Machine-learning estimates, not calculations

hexagonal C(0001)/ZnO2H2(010) junction
functional: estimated r2SCAN+rVV10
remark: this method failed a lab check: work of separation
interface separation energy: 0.32 J m-2

Ta5B6(010)/Li2AgSb(100) junction
functional: estimated r2SCAN+rVV10
remark: this method failed a lab check: work of separation
interface separation energy: 2.16 J m-2

Mo3B2(201)/Mo3Ge(110) junction
functional: estimated r2SCAN+rVV10
interface separation energy: 4.82 J m-2

Sr(10-11)/V2AlC(0001) junction
functional: estimated r2SCAN+rVV10
interface separation energy: 1.97 J m-2

SiO2(001) (P41212)/ScAlN2(010) [wurtzite (10-10)] junction
functional: estimated r2SCAN+rVV10
interface separation energy: 2.79 J m-2

V3B4(001)/hexagonal CdS(10-10) junction
functional: estimated r2SCAN+rVV10
remark: this method failed a lab check: work of separation
interface separation energy: 1.91 J m-2

V3B2(100)/Ni3S2(10-11) junction
functional: estimated r2SCAN+rVV10
interface separation energy: 3.9 J m-2

AgBr(100)/Ge(110) junction
functional: estimated r2SCAN+rVV10
interface separation energy: 0.89 J m-2

Na2PtO2(011)/CaTiO3(100) junction
functional: estimated r2SCAN+rVV10
interface separation energy: 0.98 J m-2

YCuS2(100)/Zn2SnO4(001) [spinel (100)] junction
functional: estimated r2SCAN+rVV10
interface separation energy: 1.04 J m-2

Co2FeAl(100)/RuTe2(100) junction
functional: estimated r2SCAN+rVV10
remark: this method failed a lab check: work of separation
interface separation energy: 2.25 J m-2

Im-3m Cr(111) on I41/amd GdVO4(100)
functional: estimated r2SCAN+rVV10
remark: this method failed a lab check: work of separation
interface separation energy: 2.39 J m-2

CuCl(100)/La2Sn2O7(100) junction
functional: estimated r2SCAN+rVV10
interface separation energy: 1.78 J m-2

interface between Ca(111) and HfO2(100) (polar orthorhombic hafnia structure)
functional: estimated r2SCAN+rVV10
remark: this method failed a lab check: a work of adhesion's change between two substrates
work of interfacial separation per unit area: 1.67 J m-2

Sr2NBr(10-14)/LaLuO3(100) junction
functional: estimated r2SCAN+rVV10
interface separation energy: 0.85 J m-2

Fm-3m VH2(111) on Pnma MoGe2(101)
functional: estimated r2SCAN+rVV10
interface separation energy: 2.15 J m-2

Pm-3m BaMoO3(100) on Pm-3m TaIr3(111)
functional: estimated r2SCAN+rVV10
interface separation energy: 2.79 J m-2

hexagonal GaN(10-10)/K3Bi(10-10) junction
functional: estimated r2SCAN+rVV10
interface separation energy: 0.91 J m-2

Rb2P3(111)/Bi4O7(010) junction
functional: estimated r2SCAN+rVV10
interface separation energy: 1.01 J m-2

VB2(10-11)/IrGe4(0001) junction
functional: estimated r2SCAN+rVV10
interface separation energy: 2.34 J m-2

Hf5Ge3(0001)/Co2FeAl(111) junction
functional: estimated r2SCAN+rVV10
interface separation energy: 4.29 J m-2

Pd13Te3(100)/TaIr3(100) junction
functional: estimated r2SCAN+rVV10
interface separation energy: 4.91 J m-2

WC(10-10)/K2S(110) junction
functional: estimated r2SCAN+rVV10
remark: this method failed a lab check: work of separation
interface separation energy: 0.64 J m-2

ScSi(001)/Ir3Si(110) junction
functional: estimated r2SCAN+rVV10
interface separation energy: 4.97 J m-2

Pm-3m SrMg(110) on P-3m1 SrMg2Sb2(0001)
functional: estimated r2SCAN+rVV10
remark: this method failed a lab check: work of separation
interface separation energy: 0.88 J m-2

Ni(111) on B-ended Ta2B(001) (CuAl2 structure)
functional: estimated r2SCAN+rVV10
remark: this method has passed no lab check, and failed one on pairs that react
work of interfacial separation per unit area: 4.76 J m-2

P4/mbm Mo3B2(201) on Fm-3m NdSe(100)
functional: estimated r2SCAN+rVV10
interface separation energy: 2.17 J m-2

CaCrO4(110)/Ba2TiO4(010) junction
functional: estimated r2SCAN+rVV10
interface separation energy: 0.99 J m-2

IrSi(101)/BaHBr(001) junction
functional: estimated r2SCAN+rVV10
remark: this method failed a lab check: work of separation
interface separation energy: 0.39 J m-2

interface between Cd(0001) and NbN(110) (rock salt structure)
functional: estimated r2SCAN+rVV10
remark: this method has passed no lab check, and failed one on pairs that react
work of interfacial separation per unit area: 1.86 J m-2

Nb(110) on Ti-ended Ti5Si3(10−11) (Mn5Si3 structure)
functional: estimated r2SCAN+rVV10
remark: this method has passed no lab check, and failed one on pairs that react
work of interfacial separation per unit area: 4 J m-2

HfSiS(001)/Co2FeAl(111) junction
functional: estimated r2SCAN+rVV10
interface separation energy: 1.8 J m-2